Estimated by a model fitted to DFT

| crystal | symmetry | system | method | result |
|---|---|---|---|---|
| magnesium oxide | No. 225 | defect pair of Br replacing O and Ge replacing Mg | estimated hybrid DFT (HSE06) | E$_b$ (Fermi level in the middle of the gap, energy cost of separating the pair) -0.5 eV |
| cubic Y2O3 | Ia-3 | Ag on Y's site next to a vacancy of Y | ML-predicted hybrid DFT (HSE06) | E$_b$ (Ag$_\text{Y}$ (q = 0) + V$_\text{Y}$ (q = 0) -> (Ag$_\text{Y}$–V$_\text{Y}$) (q = 0), energy cost of separating the pair) 1.39 eV |
| HfO2 | Pca21 | K on Hf's site next to interstitial H | ML-hybrid DFT (HSE06) | E$_b$ (K$_\text{Hf}$ (q = -3) + H$_\text{i}$ (q = +1) -> (K$_\text{Hf}$–H$_\text{i}$) (q = -2), energy cost of separating the pair) 0.97 eV |
| cubic boron arsenide | - | defect pair of Ga replacing B and Si replacing As | ML-predicted hybrid DFT (HSE06) | E$_b$ (Ga$_\text{B}$ (q = 0) + Si$_\text{As}$ (q = -1) + h⁺ -> (Ga$_\text{B}$–Si$_\text{As}$) (q = 0), energy cost of separating the pair) 0.05 eV |
| theta-alumina | No. 12 | defect pair of Hf replacing Al and Li replacing Al | surrogate hybrid DFT (HSE06) | E$_b$ (neutral defects, energy cost of separating the pair) 5.33 eV |
| fluorite calcium fluoride | - | defect pair of As replacing Ca and Mo replacing Ca | ML-hybrid DFT (HSE06) | E$_b$ (Fermi level in the middle of the gap, energy cost of separating the pair) 0.18 eV |
| zinc-blende indium phosphide | - | defect pair of Sr replacing In and an In vacancy | surrogate hybrid DFT (HSE06) | E$_b$ (neutral defects, energy cost of separating the pair) 1.38 eV |
| zinc-blende GaSb | F-43m | F on Sb's site next to interstitial vanadium (V, which isn't a vacancy) | ML-hybrid DFT (HSE06) | E$_b$ (F$_\text{Sb}$ (q = 0) + vanadium$_\text{i}$ (q = +1) -> (F$_\text{Sb}$–vanadium$_\text{i}$) (q = +1), energy cost of separating the pair) 0.78 eV |
| diamond cubic Si | Fd-3m | Ag on Si's site next to Au on Si's site | ML-estimated hybrid DFT (HSE06) | E$_b$ (Ag$_\text{Si}$ (q = 0) + Au$_\text{Si}$ (q = +1) -> (Ag$_\text{Si}$–Au$_\text{Si}$) (q = +1), energy cost of separating the pair) 1.63 eV |
| hafnon (hafnium silicate) | - | defect pair of Y replacing Hf and a Hf vacancy | ML-predicted hybrid DFT (HSE06) | E$_b$ (Y$_\text{Hf}$ (q = -1) + V$_\text{Hf}$ (q = -2) -> (Y$_\text{Hf}$–V$_\text{Hf}$) (q = -3), energy cost of separating the pair) -0.38 eV |
| wurtzite GaN | P63mc | Ba on Ga's site next to interstitial Na | estimated hybrid DFT (HSE06) | E$_b$ (neutral defects, energy cost of separating the pair) 2.94 eV |
| c-indium oxide | - | defect pair of S replacing O and W replacing In | ML-hybrid DFT (HSE06) | E$_b$ (neutral defects, energy cost of separating the pair) -0.03 eV |
| 4H-silicon carbide | - | defect pair of Au replacing Si and Ge replacing Si | surrogate hybrid DFT (HSE06) | E$_b$ (Au$_\text{Si}$ (q = -1) + Ge$_\text{Si}$ (q = 0) -> (Au$_\text{Si}$–Ge$_\text{Si}$) (q = -1), energy cost of separating the pair) 0 eV |
| InGaZnO4 | P2/m | As on Zn's site next to interstitial Na, an ordered alloy | surrogate hybrid DFT (HSE06) | E$_b$ (Fermi level at the conduction band minimum, energy cost of separating the pair) -0.24 eV |
| hexagonal La2O3 | P-3m1 | Hf on La's site next to Zn on La's site | surrogate hybrid DFT (HSE06) | E$_b$ (Hf$_\text{La}$ (q = +1) + Zn$_\text{La}$ (q = -3) -> (Hf$_\text{La}$–Zn$_\text{La}$) (q = -2), energy cost of separating the pair) 0.7 eV |
| h-boron nitride | - | defect pair of a B antisite on the N site and Cu at an interstitial site | estimated hybrid DFT (HSE06) | E$_b$ (B$_\text{N}$ (q = -1) + Cu$_\text{i}$ (q = 0) -> (B$_\text{N}$–Cu$_\text{i}$) (q = -1), energy cost of separating the pair) 3.44 eV |